Properties predicted by machine learning for possibly hypothetical materials (not first-principles results).

ML-DD-RSH-CAM predicts that a native Be interstitial (Be_i) in beryllium monosulfide (BeS) (space group P6_3mc) (remark: further charges may be stable) has a transition level above valence band (0/-1) of 4.37 eV.

ML-r2SCAN with HSE06 band edges gives an Al-on-Ba antisite (Al_Ba) in Ba2Al2O5 (space group Imma) (remark: further charges may be stable) a transition level above valence band (0/-1) of 3.81 eV.

ML-DFT-HSE06 gives Cu at an interstitial site (Cu_i) in scandium(III) fluoride (ScF3) (space group Pnma) (remark: further charges may be stable) a transition level above valence band (0/-1) of 7.87 eV.

ML-DD-RSH-CAM predicts that an As atom occupying a S lattice site (As_S) in niobium trisulphide (NbS3) (space group P-1) (remark: further charges may be stable) has a transition level above valence band (0/-1) of 0.95 eV.

ML-r2SCAN+rVV10 with HSE06 band edges predicts that Li on Sr's site in Sr2MgBiSb (space group Cmc21) (remark: further charges may be stable) has a transition level above valence band (0/-1) of 0.01 eV.

ML-DD-RSH-CAM gives a native P interstitial (P_i) in thorium diphosphate (ThP2O7) (space group P2_12_12_1) (remark: further charges may be stable) a transition level above valence band (0/-1) of 6.59 eV.

ML-DFT-HSE06 gives a N atom occupying a Bi lattice site (N_Bi) in Ti2Ni2AlBi (space group I-42d) (remark: further charges may be stable) a transition level above valence band (0/-1) of 0.38 eV.

ML-DFT-HSE06 predicts that an As atom occupying an O lattice site (As_O) in gallium sesquioxide (Ga2O3) (space group R-3c) (remark: further charges may be stable) has a transition level above valence band (0/-1) of 3.26 eV.

ML-DD-RSH-CAM predicts that a C atom occupying a N lattice site (C_N) in pyrite platinum dinitride (remark: further charges may be stable) has a transition level above valence band (0/-1) of 0.11 eV.

ML-r2SCAN with HSE06 band edges gives a native Au interstitial (Au_i) in Ba4RbAuO6 (space group Cmcm) (remark: further charges may be stable) a transition level above valence band (0/-1) of 2.44 eV.

ML-r2SCAN with HSE06 band edges gives a Fe atom occupying a Zn lattice site (Fe_Zn) in Zn2Ge2AsP3 (space group C2) (remark: further charges may be stable) a transition level above valence band (0/-1) of 1.12 eV.

ML-DFT-HSE06 predicts that a B-on-La antisite (B_La) in lanthanum metaborate (LaB3O6) (space group R3) (remark: further charges may be stable) has a transition level above valence band (0/-1) of 4.89 eV.